Estimated by a model fitted to DFT

According to ML-estimated r2SCAN+rVV10, Im-3m Mo(110) on P63/mmc Ti3SiC2(10-12) has an ideal work of separation of 4.5 J/m^2.
At the ML-estimated r2SCAN+rVV10 level, a film of CaTi2O4(010) on WP2(010) shows an ideal work of separation of 1.9 J/m^2.
According to ML-estimated r2SCAN+rVV10, a film of VN(100) on Nb3B4(001) has an ideal work of separation of 3.1 J/m^2.
At the ML-estimated r2SCAN+rVV10 level, a film of CuS(0001) on WSi2(001) shows an ideal work of separation of 2.1 J/m^2.
According to ML-estimated r2SCAN+rVV10, Im-3m Li(110) on P63/mmc InSe(0001) (remark: this method failed a lab check: work of separation) has an ideal work of separation of 1.1 J/m^2.
At the ML-estimated r2SCAN+rVV10 level, a film of CaCN2(01-12) on cubic C(111) shows an ideal work of separation of 1.5 J/m^2.
At the ML-estimated r2SCAN+rVV10 level, a film of hexagonal Co(10-10) on Ca3BN3(110) (remark: this method failed a lab check: work of separation) shows an ideal work of separation of 1.9 J/m^2.
At the ML-estimated r2SCAN+rVV10 level, P63/mmc V2AlC(0001) on I4/mcm Nb5Si3(101) shows an ideal work of separation of 4.9 J/m^2.
According to ML-estimated r2SCAN+rVV10, V(110) on YB6(111) (calcium hexaboride structure) (remark: this method has passed no lab check, and failed one on pairs that react) has an ideal work of separation of 4 J/m^2.
At the ML-estimated r2SCAN+rVV10 level, a film of cubic La(111) on TaSi2(10-10) shows an ideal work of separation of 3.1 J/m^2.
At the ML-estimated r2SCAN+rVV10 level, a film of YCo5(0001) on La2O2Se(0001) (remark: this method failed a lab check: work of separation) shows an ideal work of separation of 1.4 J/m^2.
According to ML-estimated r2SCAN+rVV10, RuAl(110) on MoSi2(101) (molybdenum disilicide structure) (remark: this method has passed no lab check, and failed one on pairs that react) has an ideal work of separation of 4 J/m^2.
According to ML-estimated r2SCAN+rVV10, R32 Ni3Se2(10-11) on P6422 TaSi2(0001) has an ideal work of separation of 2.3 J/m^2.
At the ML-estimated r2SCAN+rVV10 level, a film of TiN(100) on SrSn(010) shows an ideal work of separation of 0.7 J/m^2.
At the ML-estimated r2SCAN+rVV10 level, a film of Ir4Si5(001) on PtTe(0001) shows an ideal work of separation of 1.1 J/m^2.
According to ML-estimated r2SCAN+rVV10, I41/a ZrGeO4(112) on I-42d AgAlTe2(101) has an ideal work of separation of 0.7 J/m^2.
At the ML-estimated r2SCAN+rVV10 level, a film of HfB2(10-11) on Li2Te(110) (remark: this method failed a lab check: work of separation) shows an ideal work of separation of 1.2 J/m^2.
According to ML-estimated r2SCAN+rVV10, Pm-3m TbZn(100) on Fm-3m Al(111) has an ideal work of separation of 2.5 J/m^2.
At the ML-estimated r2SCAN+rVV10 level, a film of Ca3Ti2O7(100) on Cu3TaS4(110) shows an ideal work of separation of 0.8 J/m^2.
According to ML-estimated r2SCAN+rVV10, a film of TaSb2(10-1) on Pt(100) has an ideal work of separation of 2.9 J/m^2.
According to ML-estimated r2SCAN+rVV10, Cmc21 WP2(010) on R-3m Sr2NI(10-11) (remark: this method failed a lab check: work of separation) has an ideal work of separation of 0.7 J/m^2.
According to ML-estimated r2SCAN+rVV10, a film of Sn(101) on NbB2(10-11) has an ideal work of separation of 1.7 J/m^2.
At the ML-estimated r2SCAN+rVV10 level, a film of YGa2(10-11) on RuSb2(010) (remark: this method failed a lab check: work of separation) shows an ideal work of separation of 1.6 J/m^2.
At the ML-estimated r2SCAN+rVV10 level, a film of Ta2C(0001) on PdSi(011) shows an ideal work of separation of 3.9 J/m^2.
According to ML-estimated r2SCAN+rVV10, a film of CaBr2(100) on Na3OCl(100) has an ideal work of separation of 1 J/m^2.
At the ML-estimated r2SCAN+rVV10 level, a film of PdCu3(100) on VB(010) shows an ideal work of separation of 4 J/m^2.
At the ML-estimated r2SCAN+rVV10 level, a film of ScPd3(110) on Sn(100) shows an ideal work of separation of 2.8 J/m^2.
At the ML-estimated r2SCAN+rVV10 level, Pnma PtSi(011) on Pnma Pt2Ge3(001) shows an ideal work of separation of 2.7 J/m^2.
At the ML-estimated r2SCAN+rVV10 level, a film of ZnTe(111)A on BiI3(01-12) shows an ideal work of separation of 0.8 J/m^2.
According to ML-estimated r2SCAN+rVV10, a film of Be(10-11) on CaAgAs(10-10) (remark: this method failed a lab check: work of separation) has an ideal work of separation of 2 J/m^2.
At the ML-estimated r2SCAN+rVV10 level, a film of TiRe(110) on TiSb2(110) shows an ideal work of separation of 3.4 J/m^2.
According to ML-estimated r2SCAN+rVV10, a film of YbHg(110) on As2Se3(010) (remark: this method failed a lab check: work of separation) has an ideal work of separation of 1.8 J/m^2.